Estimates, from a fitted model

# ML-estimated temperature of fusion [K]
Ni₂Sr = 1239
GeCo₂S₄ = 1258
CuI2 = 649
MnTlInTe4 = 876
Rb₂SeBr₆ = 875
Ag₅Te₄Cl₅ = 632
HfKNO = 1950
Ta8C = 2704
Ca₀.₇Ba₀.₃F₂ = 1503
C₁₈H₁₀Se₂ = 575
K3SmF6 = 1286
NiB₃ = 1648
Si₀.₉₉S₀.₀₁ = 1533
RbHgCl3 = 625
BeCsH₃ = 756
Rb6SBr4 = 932
Ni₅Si₃ = 1448
Co₈Sn₉Er₂₆ = 1404
Ba₅N₆ = 1130
Cu₂Co = 1270
TbCs₃I₆ (Fm3̄m) = 1005
Ca₂Zr₃V₆Si₅Pd₃ = 1768
Ti₂H₂O₃ = 1374
AsPbS₃ = 830
Lu₂K₆HBrCl₁₂ = 850
BeNa₂Cl₄ = 730
PLi₈BrN₄ = 1265
Ca9Mn2F22 = 1378
HSi₂ = 804
Al₂S₂.₂Se₀.₈ = 1488
Pt₉Sn₈Pr₂₆ = 1448
Sn₉Ru₈Tb₂₆ = 1470